Rough figures, taken from calculations and perturbed at random

Calculations on a H_i interstitial beside the O vacancy in HfSiO4 (space group I41/amd) with approximate HSE06 yield a Fermi-level-dependent binding energy at the valence band's top of -0.02 eV. Calculations on C substituting for O and an extra Cu atom between lattice sites on neighbouring sites in monoclinic HfO2 with approximate HSE06 (remark: a level of C_O–Cu_i may be missing) yield a pair binding energy (C_O(-1) + Cu_i(+1) → C_O–Cu_i(0)) of 1.86 eV. Calculations on the O vacancy directly beside the B_Si substitutional defect in low quartz (SiO2) with approximate HSE06 yield a binding energy (Fermi level at the valence band's top) of 2.85 eV. With approximate HSE06, we obtain for Zn at a site normally held by Si directly beside the Zn-on-Si substitution in Si-I a fixed-charge binding energy for Zn_Si(0) + Zn_Si(+1) → Zn_Si–Zn_Si(+1) of 2.28 eV. With approximate HSE06, we obtain for the nearest-neighbour pair of Mg occupying one Al site and the Mg_Al substitutional defect in α-Al2O3 (space group R-3c) a binding energy (attraction positive) for Mg_Al(-1) + Mg_Al(-1) → Mg_Al–Mg_Al(-2) of -0.11 eV. Calculations on the nearest-neighbour pair of As occupying one N site and the Mn-on-Ga substitution in wurtzite GaN with approximate HSE06 yield a binding energy (attraction positive) for As_N(0) + Mn_Ga(0) → As_N–Mn_Ga(0) of 1.04 eV. With approximate HSE06, we obtain for the Hf_In-V_Ga complex in crystalline InGaZnO4, with Ga and Zn ordered in rows (remark: Hf_In–v_Ga can rearrange into a lower defect; the host may rearrange around v_Ga(0); v_Ga can rearrange into a lower defect) a charge-neutral pair binding energy of 1.56 eV. With approximate HSE06, we obtain for the Sn_In-O_i pair in bixbyite In2O3 a binding energy (Fermi level at the conduction band's bottom) of 0.94 eV. Calculations on substitutional In on the Ge site with S on the Ge sublattice as its nearest neighbour in diamond-cubic Ge (space group Fd-3m) with approximate HSE06 yield a E_B (neutral) of 1 eV. Calculations on Cu on Zn's site next to N on O's site in wurtzite ZnO with approximate HSE06 yield a stabilization energy of the pair in Cu_Zn(0) + N_O(+2) → Cu_Zn–N_O(+2) of 1.45 eV. Calculations on the Si_Ge-V_Ge pair in rutile GeO2 with approximate HSE06 (remark: Si_Ge–v_Ge can rearrange into a lower defect; v_Ge can rearrange into a lower defect) yield a complex binding energy for total charge -3 of -0.09 eV. With approximate HSE06, we obtain for substitutional N on the O site adjacent to an empty La lattice site in hexagonal La2O3 (space group P-3m1) (remark: the host may rearrange around N_O–v_La(0); the host may rearrange around v_La(0)) a binding energy with pair and constituents neutral of 3.65 eV.